RbH (space group Fm-3m) by ML-r2SCAN+rVV10 shifted to the HSE06 gap → refractive index at 589 nm 1.7
Cl5 O1 Tl2 W1 (space group P312, no. 149) by ML-r2SCAN+U+rVV10 shifted to the HSE06 gap → refractive index at 589 nm 2.2
calcium indium phosphide Ca3InP3 (space group Cmce, no. 64) by ML-r2SCAN shifted to the HSE06 gap → refractive index at 589 nm 3.3
strontium indium fluoride Sr2InF7 (space group Pnma, no. 62) by ML-r2SCAN shifted to the HSE06 gap → refractive index at 589 nm 1.5